Estimates, from a fitted model

# ML-estimated thermal conductivity [W/(m K)]; ML-estimated bulk modulus [GPa]; ML-estimated Debye temperature θ_D [kelvin]
ErSr₄B₃O₁₀: 1.56 81 409
BaSrBiS₃F: 0.78 42.8 231
Mn₃Ge₂Te₆: 1.60 28.3 156
Ba2Cu3AsO7: 1.71 72 324
Zn3S2Se: 8.0 74 314
Cs₂Zn₃GeP₄: 2.01 37.7 274
HoHO2 (Pmn21): 3.26 115 408
TlCo0.11Ge1.89S4: 0.90 24.6 195
K₃In₀.₅Ga₀.₅P₂: 1.25 23.6 230
Dy₂TeBr₆Cl₄: 0.485 14.6 133
Sr₃Ni₅Ga₂O₁₁ (F-43m): 3.88 127 430
SrMg(TiO₃)₂: 3.95 171 590
Si2Ru (Fddd): 16.7 202 598
K₀.₉₉Rb₀.₀₁F: 5.5 31.6 329
HgGeSe₃: 0.73 31.9 168
Ho₂SnGe₂: 12.2 76 253
Cs₃Sb₁.₇₅Bi₀.₂₅Br₉: 0.281 13.1 127
SnC: 161 139 465
Si0.5Ge0.5O2: 8.1 45.4 458
Mn₃Ge₂S₆: 2.38 45.3 270
Sm₂Ti₂O₆.₉Se₀.₁: 1.86 193 506
CaEr1.9Tb0.1O4: 1.97 127 409
La₂HgO₄: 2.24 95 263
Ba₀.₈₆Sr₀.₁₄F₂: 3.23 59 291
Tl₀.₂₅Li₀.₇₅AgSe: 0.451 46.1 187
LiY0.67Lu0.33F4: 4.31 84 399
Cu₀.₄₅Ag₀.₅InTe₁.₈S₀.₂: 1.02 41.1 176
Hg₀.₉₅Mg₀.₀₅I₂: 0.471 14.0 93.0
MnCrC₆SO₁₀: 3.52 34.4 348
Bi₀.₃₂Sb₁.₆₈Se₃: 0.68 34.6 176
K₂RuI₆ (Fm-3m): 0.60 14.3 107
LiAlS₂ (lithium aluminum disulfide): 10.4 50 420